Surrogate-model predictions for known or invented materials:

With ML-r2SCAN+rVV10, we obtain for ZnIn2SeO3 in P2/m a predicted logarithmic volume derivative of the minimum direct bandgap of -2.6 eV.
Calculations on potassium trichlorocuprate(I) in No. 62 with ML-r2SCAN+rVV10 yield a predicted logarithmic volume derivative of the minimum direct bandgap of -3.6 eV.
Calculations on Be4N4Th in No. 65 with ML-r²SCAN yield a predicted logarithmic volume derivative of the minimum direct bandgap of 1.6 eV.
With ML-r2SCAN+rVV10, we obtain for AgAl2AuTe4 in No. 82 a predicted logarithmic volume derivative of the minimum direct bandgap of -4.7 eV.
Calculations on H3Na3OZn in No. 62 with ML-r2SCAN+rVV10 yield a predicted logarithmic volume derivative of the minimum direct bandgap of -2.2 eV.
Calculations on yttrium oxyfluoride in No. 166 with ML-r2SCAN+rVV10 yield a predicted logarithmic volume derivative of the minimum direct bandgap of -1.7 eV.
Calculations on Ge16H22O14As4Pr2 in P-1 with ML-r2SCAN+rVV10 (remark: 4f levels left out) yield a predicted logarithmic volume derivative of the minimum direct bandgap of 2.0 eV.
With ML-r²SCAN, we obtain for BaCu2S4Si in No. 154 a predicted logarithmic volume derivative of the minimum direct bandgap of -1.5 eV.
With ML-r2SCAN+rVV10, we obtain for K2Hf4PS15 in R3m a predicted logarithmic volume derivative of the minimum direct bandgap of 1.0 eV.
Calculations on Ba2RaPd3O6 in Fmmm with ML-r²SCAN yield a predicted logarithmic volume derivative of the minimum direct bandgap of -1.0 eV.
With ML-r²SCAN, we obtain for Mg2(AlO3)(OH) in Pbca a predicted logarithmic volume derivative of the minimum direct bandgap of -8.1 eV.
Calculations on RbC4N2H4Cl3 in No. 15 with ML-r2SCAN+rVV10 yield a predicted logarithmic volume derivative of the minimum direct bandgap of 0.8 eV.
Calculations on Cu2GaScSe4 in No. 121 with ML-r²SCAN yield a predicted logarithmic volume derivative of the minimum direct bandgap of -3.0 eV.
With ML-r²SCAN, we obtain for FMgSbSr in No. 129 a predicted logarithmic volume derivative of the minimum direct bandgap of 0.0 eV.
Calculations on Sr8AgBi5 in I-4 with ML-r2SCAN+rVV10 yield a predicted logarithmic volume derivative of the minimum direct bandgap of 0.7 eV.
With ML-r²SCAN, we obtain for FLaS4W in No. 12 a predicted logarithmic volume derivative of the minimum direct bandgap of 1.2 eV.